Machine-learning estimates, not calculations

I4/m Nb5Te4(110) on Cmcm TiSi2(010) by surrogate r²SCAN+rVV10 -> work of separation 1.8 J/m²
Ti (10-11)/Ta3N5 (110) junction by surrogate r²SCAN+rVV10 (remark: this method failed a lab check: work of separation) -> work of separation 4.1 J/m²